Surrogate-model predictions

baddeleyite-type hafnia, As_Hf-Te_O / ML-predicted HSE06 / E_bind for As_Hf³⁻ + Te_O⁰ ⇌ (As_Hf-Te_O)³⁻ (positive means attraction) 1.56 eV